Every entry in this file is a machine-learned estimate of what the listed functional would return, not a calculated or measured result. Some random noise has been added.

With the estimated r²SCAN functional, the interface segregation energy (referenced to the dopant inside the semiconductor, negative if the best interface site attracts it) for substitutional aluminum on the Si site placed at the Ti₃Pt₅-on-Si (111) interface (remark: an idealized interface) works out to about -1.4 eV.
Next is the W/Si (001) interface with one aluminum atom in place of a host Si atom (remark: an idealized interface), where estimated r²SCAN puts the segregation energy (energy change on moving the dopant from inside the semiconductor to its most stable interface site) at -1.74 eV.
For reference, the estimated r²SCAN segregation energy (negative when the best interface site is more stable than a site inside the semiconductor) for a single oxygen interstitial at the plane of contact between Bi and Si (001) (remark: an idealized interface) is about -0.6 eV.
For an interface between RhGe and Si (001) containing beryllium at a site normally held by Si (remark: an idealized interface), estimated r²SCAN gives the segregation energy per atom (most stable interface position minus a position inside the semiconductor) as -1.3 eV.
Estimated r²SCAN | one antimony atom in place of a host Si atom at the buried interface of TiC-covered Si (111) (remark: an idealized interface) | interfacial dopant segregation energy | -1.0 eV
